Estimated by a model fitted to DFT

1. zinc-blende ZnS, interstitial vanadium atom adjacent to a Na dopant on a Zn site: surrogate HSE06 pair binding energy for (Na$_\text{Zn}$–vanadium$_\text{i}$)$^{0}$ from Na$_\text{Zn}^{-}$ + vanadium$_\text{i}^{+}$ (positive if bound) 0.74 eV
2. β-trisilicon tetranitride [P6$_{3}$/m], Ti dopant on a Si site adjacent to a Sn dopant on a Si site: ML-predicted HSE06 pair binding energy for Fermi energy at the valence band edge (positive if bound) -0.02 eV
3. cubic diamond (carbon), interstitial Ni atom adjacent to substitutional P: surrogate HSE06 pair binding energy for (P$_\text{C}$–Ni$_\text{i}$)$^{-}$ from P$_\text{C}^{0}$ + Ni$_\text{i}^{-}$ (positive if bound) 2.24 eV
4. gallium monoarsenide (GaAs), Zr dopant on a Ga site adjacent to a Cu dopant on a Ga site: ML-estimated HSE06 pair binding energy for neutral defects (positive if bound) 1.54 eV
5. wurtzite AlN [P63mc], Ca on Al's site next to Cd on Al's site: ML-predicted HSE06 pair binding energy for (Ca$_\text{Al}$–Cd$_\text{Al}$)$^{0}$ from Ca$_\text{Al}^{0}$ + Cd$_\text{Al}^{0}$ (positive if bound) 0.29 eV
6. cubic Sc2O3 [Ia-3], Mg on Sc's site next to a vacancy of Sc: estimated HSE06 pair binding energy for (Mg$_\text{Sc}$–V$_\text{Sc}$)$^{2-}$ from Mg$_\text{Sc}^{-}$ + V$_\text{Sc}^{-}$ (positive if bound) 0.31 eV
7. beta-gallia [C2/m], Si dopant on an O site adjacent to an Al dopant on a Ga site: surrogate HSE06 pair binding energy for (Al$_\text{Ga}$–Si$_\text{O}$)$^{4+}$ from Al$_\text{Ga}^{0}$ + Si$_\text{O}^{4+}$ (positive if bound) 0.1 eV
8. zinc monoxide (ZnO), Lu dopant on a Zn site adjacent to a Ca dopant on a Zn site: surrogate HSE06 pair binding energy for (Ca$_\text{Zn}$–Lu$_\text{Zn}$)$^{+}$ from Ca$_\text{Zn}^{0}$ + Lu$_\text{Zn}^{+}$ (positive if bound) 0.03 eV
9. hafnium dioxide (HfO$_{2}$) [Pca2$_{1}$], F dopant on an O site adjacent to a C dopant on a Hf site: surrogate HSE06 pair binding energy for (C$_\text{Hf}$–F$_\text{O}$)$^{5-}$ from C$_\text{Hf}^{4-}$ + F$_\text{O}^{-}$ (positive if bound) 2.18 eV
10. sinoite (disilicon dinitride oxide), interstitial Cr atom adjacent to an interstitial Cl atom: ML-HSE06 pair binding energy for neutral defects (positive if bound) 2.76 eV
11. sapphire (aluminium oxide), Ta dopant on an Al site adjacent to a C dopant on an O site: ML-estimated HSE06 pair binding energy for (C$_\text{O}$–Ta$_\text{Al}$)$^{4-}$ from C$_\text{O}^{2-}$ + Ta$_\text{Al}^{2-}$ (positive if bound) -0.19 eV
12. rhombohedral perovskite lanthanum aluminum oxide, La vacancy adjacent to a Sc dopant on a La site: ML-HSE06 pair binding energy for (Sc$_\text{La}$–V$_\text{La}$)$^{2-}$ from Sc$_\text{La}^{0}$ + V$_\text{La}^{2-}$ (positive if bound) 0.24 eV
13. ordered Hf$_{0.5}$Zr$_{0.5}$O$_{2}$ [Pc], Zn dopant on a Zr site adjacent to a Ga dopant on a Hf site, ordered alloy structure: ML-HSE06 pair binding energy for neutral defects (positive if bound) 0.91 eV
14. magnesium monoxide (MgO), interstitial Li atom adjacent to an interstitial Cu atom: ML-HSE06 pair binding energy for (Cu$_\text{i}$–Li$_\text{i}$)$^{0}$ from Cu$_\text{i}^{-}$ + Li$_\text{i}^{+}$ (positive if bound) 0.94 eV
15. fluorite calcium difluoride, interstitial K atom adjacent to a B dopant on a Ca site: ML-HSE06 pair binding energy for Fermi energy at mid-gap (positive if bound) 0.27 eV
16. alpha-beryllium monoxide, interstitial Ni atom adjacent to an In dopant on a Be site: surrogate HSE06 pair binding energy for (In$_\text{Be}$–Ni$_\text{i}$)$^{3+}$ from In$_\text{Be}^{+}$ + Ni$_\text{i}^{2+}$ (positive if bound) -1.76 eV